Estimated by a model fitted to DFT

ML-r²SCAN+rVV10 gives P63/mmc Ti2AlC(0001) on I41/a CaZnF4(101) (remark: this method failed a lab check: work of separation) a work per unit area to separate the interface into two free surfaces of 2.88 J/m². ML-r²SCAN+rVV10 gives rutile IrO₂(101) with a rhombohedral Bi(011̄2) overlayer a work per unit area to separate the interface into two free surfaces of 1.54 J/m². ML-r²SCAN+rVV10 gives rhombohedral Bi₂Se₃(0001) with an AlB2-type YSi₂(112̄0) overlayer (remark: this method failed a lab check: work of separation) a work per unit area to separate the interface into two free surfaces of 0.6 J/m². ML-r²SCAN+rVV10 gives Ga(010) on a rock salt-type HfN(001) substrate (remark: this method has passed no lab check, and failed one on pairs that react) a reversible work per unit area to separate the interface into two free surfaces of 2.11 J/m². ML-r²SCAN+rVV10 predicts that C2/c GdNbO4(22-1) on R-3m RbTmO2(10-14) has a work per unit area to separate the interface into two free surfaces of 1.24 J/m². ML-r²SCAN+rVV10 predicts that tetragonal CdGeAs₂(100) with a rhombohedral Y₂C(0001) overlayer (remark: this method failed a lab check: work of separation) has a work per unit area to separate the interface into two free surfaces of 2.4 J/m². ML-r²SCAN+rVV10 gives cubic GaAs(100) with a cubic Ge(100) overlayer a work per unit area to separate the interface into two free surfaces of 1.3 J/m². ML-r²SCAN+rVV10 predicts that Ti(0001) on AlN(11−20) (wurtzite structure) (remark: this method failed its lab check) has a reversible work per unit area to separate the interface into two free surfaces of 2.95 J/m². ML-r²SCAN+rVV10 gives F-43m ZnSe(100) on I41/a SrZnF4(001) a work per unit area to separate the interface into two free surfaces of 0.79 J/m². ML-r²SCAN+rVV10 gives orthorhombic SnS(100) with a rhombohedral RbDyS₂(112̄0) overlayer a work per unit area to separate the interface into two free surfaces of 0.53 J/m². ML-r²SCAN+rVV10 gives cubic TiRu(110) with a CsCl-type YbIn(110) overlayer a work per unit area to separate the interface into two free surfaces of 2.95 J/m². ML-r²SCAN+rVV10 gives hexagonal Be(0001) with a L12 Ni₃Si(111) overlayer a work per unit area to separate the interface into two free surfaces of 3.87 J/m². ML-r²SCAN+rVV10 gives tetragonal BaTiO₃(110) with a tetragonal Nb₃Si₂(110) overlayer (remark: this method failed a lab check: work of separation) a work per unit area to separate the interface into two free surfaces of 2.13 J/m². ML-r²SCAN+rVV10 gives cubic C(111) with a cubic HoTl(111) overlayer (remark: this method failed a lab check: work of separation) a work per unit area to separate the interface into two free surfaces of 3.42 J/m². ML-r²SCAN+rVV10 predicts that orthorhombic LaScO₃(100) with a tetragonal Y₂BiO₂(001) overlayer (remark: this method failed a lab check: work of separation) has a work per unit area to separate the interface into two free surfaces of 1.39 J/m². ML-r²SCAN+rVV10 gives tetragonal BaAu₂O₄(110) with a tetragonal Sn(100) overlayer (remark: this method failed a lab check: work of separation) a work per unit area to separate the interface into two free surfaces of 2.07 J/m². ML-r²SCAN+rVV10 gives rhombohedral RbErO₂(101̄4) with a cubic Si(111) overlayer a work per unit area to separate the interface into two free surfaces of 1.32 J/m². ML-r²SCAN+rVV10 gives hexagonal Ti(0001) with a hexagonal Pr(0001) overlayer a work per unit area to separate the interface into two free surfaces of 2.74 J/m². ML-r²SCAN+rVV10 predicts that orthorhombic MoP₂(010) with an ε-Cu₁₅Si₄(100) overlayer has a work per unit area to separate the interface into two free surfaces of 2.03 J/m². ML-r²SCAN+rVV10 gives cubic BaMoO₃(100) with a bcc Na(100) overlayer a work per unit area to separate the interface into two free surfaces of 1.37 J/m². ML-r²SCAN+rVV10 predicts that cubic Ca(111) with a γ′-Cu₃Al(100) overlayer has a work per unit area to separate the interface into two free surfaces of 2.12 J/m². ML-r²SCAN+rVV10 gives cubic Mo₃Si(110) with a bcc Li(110) overlayer a work per unit area to separate the interface into two free surfaces of 2.5 J/m². ML-r²SCAN+rVV10 gives hexagonal SrPd₅(112̄1) with a hexagonal Be(0001) overlayer a work per unit area to separate the interface into two free surfaces of 3.51 J/m². ML-r²SCAN+rVV10 predicts that P21/m Ta2Se3(10-1) on I41/amd WB(001) has a work per unit area to separate the interface into two free surfaces of 1 J/m². ML-r²SCAN+rVV10 predicts that cubic ScS(100) with a hexagonal TaSi₂(101̄1) overlayer has a work per unit area to separate the interface into two free surfaces of 1.48 J/m². ML-r²SCAN+rVV10 predicts that rhombohedral NiBr₂(0001) with a wurtz-stannite Cu₂MgSiS₄(010) overlayer has a work per unit area to separate the interface into two free surfaces of 0.27 J/m². ML-r²SCAN+rVV10 gives Immm Nb3B4(001) on F-43m CuCl(110) (remark: this method failed a lab check: work of separation) a work per unit area to separate the interface into two free surfaces of 2.32 J/m². ML-r²SCAN+rVV10 gives orthorhombic Nb₃B₄(001) with a monoclinic Nb₂Se₃(101̄) overlayer a work per unit area to separate the interface into two free surfaces of 2.19 J/m². ML-r²SCAN+rVV10 predicts that wurtzite-derived Mg₂PN₃(100) with a tetragonal TaO₂(110) overlayer (remark: this method failed a lab check: work of separation) has a work per unit area to separate the interface into two free surfaces of 1.19 J/m². ML-r²SCAN+rVV10 predicts that tetragonal FePt(100) with a hexagonal NbN(101̄0) overlayer has a work per unit area to separate the interface into two free surfaces of 2.89 J/m². ML-r²SCAN+rVV10 gives cubic AlAs(110) with a cubic LaS(100) overlayer (remark: this method failed a lab check: work of separation) a work per unit area to separate the interface into two free surfaces of 0.93 J/m². ML-r²SCAN+rVV10 gives Fm-3m ThO2(110) on I4/mmm Dy2O2Te(103) a work per unit area to separate the interface into two free surfaces of 1.15 J/m².